These calculated values have been blurred a little, so none is exact

crystal	symmetry	system	theory	remark	result
antiferrodistortive strontium titanium oxide	-	oxygen–titanium divacancy (V_O–V_Ti)	approximate HSE06	sensitive to the host's soft mode; the perfect host can distort, which the reference lacks; the host may rearrange around v_O–v_Ti(+2); a lower state of v_O–v_Ti(+2) may be missing; the host may rearrange around v_O–v_Ti(+1)	transition level below conduction band (+2/+1) 2.14 eV
orthorhombic hafnium dioxide	Pca21	lanthanum-zirconium pair (La_Hf–Zr_Hf)	approximate HSE06	the host may rearrange around La_Hf–Zr_Hf(+1); the host may rearrange around La_Hf–Zr_Hf(+2)	transition level below conduction band (+2/+1) 5.03 eV
MgO	Fm-3m	Na on Mg's site next to a vacancy of Mg	approximate HSE06	-	transition level below conduction band (+1/0) 6.61 eV
cubic carbon	Fd-3m	silicon-tin pair (Si_C–Sn_C)	approximate HSE06	-	transition level below conduction band (+2/+1) 4.57 eV
corundum (aluminium oxide)	-	carbon-silicon pair (C_O–Si_Al)	approximate HSE06	-	transition level below conduction band (+2/+1) 5.52 eV
baddeleyite (zirconium oxide)	-	strontium-yttrium pair (Sr_Zr–Y_Zr)	approximate HSE06	the host may rearrange around Sr_Zr–Y_Zr(0); the host may rearrange around Sr_Zr–Y_Zr(-1)	transition level below conduction band (0/-1) 4.34 eV
beta-trisilicon tetranitride	-	phosphorus-vacancy pair (P_Si–V_Si)	approximate HSE06	the host may rearrange around P_Si–v_Si(+1); the host may rearrange around P_Si–v_Si(0); P_Si–v_Si can rearrange into a lower defect	transition level below conduction band (+1/0) 5.17 eV
monoclinic ordered Hf0.5Zr0.5O2	Pc	lanthanum-nitrogen pair (La_Zr–N_O), ordered alloy	approximate HSE06	the host may rearrange around La_Zr–N_O(+6); La_Zr–N_O(+6) may not be converged; La_Zr–N_O(+4) has rearranged away from the named sites; La_Zr–N_O(+4) may not be converged	transition level below conduction band (+6/+4) 4.43 eV